The following values are all machine-learning estimates of the named functional's results, rather than calculations or measurements. Some random noise has been added.

Turning to the NiAl(110)/HfSi2(101) (C49 structure) junction incorporating Al at a coverage of 1/3 ML (remark: this method has passed no lab check, and failed one on pairs that react), the estimated r2SCAN+rVV10 impurity-modified work of separation amounts to 2.7 J/m².
Entry for an extra B atom between lattice sites at the buried interface of Al (fcc)-covered Si(110) (remark: an idealized interface): estimated r2SCAN interface segregation energy = about -3.38 eV.
The work of separation after relaxation obtained with estimated r2SCAN for RuB2(110) (ruthenium diboride structure) coated with Pb(111), with a sheet density of 5.5e14 S atoms per cm² at the boundary (remark: not checked against measurements) is about 0.2 J/m².
At the estimated HSE06 level, the neutral-state binding energy for Ta at an interstitial site in the first coordination shell of one S atom in place of a host Ge atom in SiGe, ordered as zinc blende (the real alloy is random) is 1.34 eV.
Estimated HSE06 | the nearest-neighbour configuration of Sb at a site normally held by S and substitutional Co on the W site in monolayer WS2 (remark: all defects neutral) | pair binding energy | about 1.6 eV
For an interstitial Ta atom at the interface of Si(001) with an overlayer of Ni2B (remark: an idealized interface), the dopant segregation energy expected from estimated r2SCAN is -1.9 eV.
